| Crystal | Theory | Remark | Volumetric mass density [g/cm3] |
|---|---|---|---|
| non-crystalline GaAsTe (atomic ratio Ga:As:Te = 15:8:77) | ML-r2SCAN+rVV10 | a learned potential made the glass | 5.50 |